Q: What does ML-r2SCAN+rVV10 with HSE06 band edges give for Ba₃As₁₄(010) (P2₁/c) covered by InSb(110) (F4̄3m), lattice match 2?
A: The valence offset (film less substrate) is 0.94 eV.

Task: estimate the ML-r2SCAN+rVV10 result for a neutral Se vacancy (V_Se) in Cs₃NaSn₃Se₈ (cesium sodium tin selenide) in P4/nbm (Se-rich chemical potentials).
Answer: defect formation energy 1.36 eV

Task: estimate the ML-HSE06 result for K4YAc3O8 in R-3m.
Answer: estimated band gap 4.55 eV

Task: estimate the ML-r2SCAN result for La₁₅Sn₉O (lanthanum tin oxide) in Imma.
Answer: shear modulus 27.0 GPa

Task: estimate the ML-r2SCAN result for NaY₂AgS₄ (sodium yttrium silver sulfide) in Imma.
Answer: electronic permittivity by r2SCAN 5.83

Task: estimate the ML-HSE06 + spin-orbit coupling result for the junction between ZnCdSe (Zn fraction 0.5625) and Hg₀.₀₆₂₅Zn₀.₃₇₅Mg₀.₅₆₂₅Se₀.₈₁₂₅Te₀.₁₈₇₅ on a (110) ZnTe substrate (remark: this method failed a lab check).
Answer: electron barrier from the first layer into the second 0.53 eV

Task: estimate the ML-r2SCANh result for CuSb₂GaS₄ in I4̄.
Answer: estimated band gap 1.53 eV

Q: What does ML-HSE06 give for interstitial Se in Zn4P6N12Se in I-43m (remark: further charges may be stable)?
A: The transition level above valence band (0/-1) is 3.95 eV.

Q: What does ML-r2SCAN give for Cs₂HgSe₂O₆ in R3̄m?
A: The mean electron mass is 0.65 electron masses.

Task: estimate the ML-r2SCAN result for SrIrO₃ (strontium iridium oxide) in Cmcm.
Answer: mean linear thermal expansion at 300 K 7.7 ppm/K

Task: estimate the ML-r2SCAN with HSE06 band edges result for Cl on the O site (Cl_O) in PtP₂O₆ in Pmna (in the growth regime where the defect forms most readily) (remark: further charges may be stable).
Answer: formation energy with Fermi level in mid gap 3.28 eV

Task: estimate the ML-r2SCAN+rVV10 result for Ca and Al on each other's sites in Ca3Al2As4 in Pnnm (charge: 0).
Answer: energy to exchange two nearby atoms 2.38 eV

Task: estimate the ML-HSE06 + spin-orbit coupling result for the junction between In₀.₉₃₇₅Al₀.₀₆₂₅As₀.₈₇₅Sb₀.₁₂₅ and InAlSb (In fraction 0.1875) on a (001) GaSb substrate (remark: this method failed a lab check).
Answer: electron barrier from the first layer into the second 1.31 eV

Q: What does ML-r2SCAN+rVV10 give for Pm-3m TiRe(110) on P42/nmc ZrO2(100) (remark: this method failed a lab check)?
A: The work of separation is 2.14 J/m².

Task: estimate the ML-r2SCAN result for a neutral Ga vacancy (V_Ga) in La₆ZnGa₅ intermetallic in Immm (Ga-rich chemical potentials).
Answer: defect formation energy 1.20 eV

Q: What does ML-r2SCAN give for Bi on GaAs(001)?
A: The interface energy is 0.64 J/m².

Task: estimate the ML-r2SCAN+rVV10 with HSE06 band edges result for BaTiO₃(110) (P4mm) covered by LiRhO₂(101̄4) (R3̄m), lattice match 2.
Answer: valence offset (film less substrate) 1.85 eV

Q: What does ML-r2SCAN give for BeLa₂Li₂GeS₈ in Pc?
A: The bulk modulus is 48.7 GPa.

Q: What does ML-HSE06 give for Na₄MgFeP₃O₁₂ in R3c?
A: The static permittivity is 9.6.

Q: What does ML-r2SCAN with HSE06 band edges give for Si on the Ti site (Si_Ti) in zircon-type TiSiO₄ (remark: further charges may be stable)?
A: The transition level above valence band (0/-1) is 4.30 eV.

Task: estimate the ML-r2SCAN result for a (110)-oriented surface of AgPdAuF₆ (silver palladium gold fluoride) in P4₂nm.
Answer: ionization potential 7.18 eV

Q: What does ML-r2SCAN+rVV10 with HSE06 band edges give for Ta(110) on HfSiO4(101) (zircon structure)?
A: The electron barrier is 2.74 eV.

Q: What does an ML model of a dielectric-dependent hybrid + spin-orbit coupling give for the junction between PbSnO₃ and K₀.₅Na₀.₅NbO₃ on a (001) PbSnO₃ substrate (remark: this method failed a lab check)?
A: The hole barrier from the first layer into the second is 0.32 eV.

Task: estimate the ML-r2SCAN result for Pd₂AgHg intermetallic in Amm2.
Answer: energy of formation -0.15 eV per atom

Task: estimate the ML-r2SCAN+rVV10 with HSE06 band edges result for CaIn₂P₂(0001) (P6₃/mmc) contacted by Y₂C₃(100) (I4̄3d) (remark: this method failed a lab check).
Answer: electron barrier 0.94 eV

Task: estimate the ML-r2SCAN+rVV10 result for C₁₈H₄₆Cl₂P₂O₂Ge₂ in P1̄.
Answer: mean electron mass 1.88 electron masses

Task: estimate the ML-r2SCAN+rVV10 result for a (211)-oriented surface of Ag₂HgSnS₄ (silver mercury tin sulfide) in I4̄.
Answer: ionization potential 5.80 eV

Task: estimate the ML-r2SCAN+rVV10 result for Mo(110) on TaN(10−11) (ε-TaN structure) (remark: this method failed a lab check).
Answer: work of separation 4.12 J/m²

Q: What does ML-HSE06 give for V₂U₂CuRbO₁₂ in P2₁/c?
A: The estimated band gap is 2.57 eV.

Q: What does ML-HSE06 + spin-orbit coupling give for the junction between AlAsP (P fraction 0.625) and In₀.₁₂₅Al₀.₆₈₇₅Ga₀.₁₈₇₅As₀.₃₁₂₅P₀.₆₈₇₅ on a (001) GaAs substrate (remark: this method failed a lab check)?
A: The hole barrier from the first layer into the second is -0.13 eV.

Task: estimate the ML model of a dielectric-dependent hybrid + spin-orbit coupling result for the junction between Sr₀.₅Pb₀.₅SnO₃ and BaHf₀.₇₅Sn₀.₂₅O₃ on a (001) BaHf₀.₇₅Sn₀.₂₅O₃ substrate (remark: this method failed a lab check).
Answer: hole barrier from the first layer into the second 0.69 eV

Q: What does ML-r2SCAN give for V₂Mn₂Ga intermetallic in Pm?
A: The plasma frequency is 2.89 eV.